Compound, Symmetry, Functional, Result
PtPb2O4, I4/mmm, ML-r²SCAN, E_form -0.93 eV atom⁻¹
TiZn8FeRh10, P4/mmm, ML-r²SCAN, plasma energy 4.21 eV